Surrogate-model predictions for materials that may not exist:

Compound & Symmetry & System & Functional & Result \\
\hline
orthorhombic Ce$_{8}$Zn$_{5}$Ga$_{12}$Co$_{4}$Ir$_{5}$Rh$_{6}$ & Pmmn, no. 59 & - & ML-r²SCAN & V/N 17.3 A^3/atom \\
tetragonal Ba$_{2}$SrAg$_{3}$O$_{6}$ & P4/mmm, no. 123 & - & ML-r²SCAN & C$_{44}$ 14.9 GPa \\
MgSrTaF6 & P42nm & - & ML-r2SCAN+U & zero-point vibrational energy 47.3 meV/atom \\
orthorhombic RaSrCrO$_{4}$ & Pnma, no. 62 & - & ML-r2SCAN+U & pressure derivative of the band gap -5 meV/GPa \\
orthorhombic Mg$_{5}$Zr$_{3}$F$_{22}$ & P2$_{1}$2$_{1}$2, no. 18 & - & ML-r²SCAN & crystal binding energy relative to isolated atoms 5.39 eV/atom \\
orthorhombic ScNiCu$_{2}$ & Pnma, no. 62 & - & ML-r²SCAN & optical reflectivity R at 650 nm 57.1 % \\
monoclinic Al$_{3}$In$_{2}$As$_{5}$O$_{20}$ & P2$_{1}$/c, no. 14 & T = 300 K & ML-r2SCAN+rVV10 & phonon frequency below which 50% of the heat is carried 53.0 cm-1 \\
trigonal CsTlThCl$_{6}$ & P-31c, no. 163 & - & ML-r2SCAN+rVV10 & predicted band gap including spin-orbit coupling 4.49 eV \\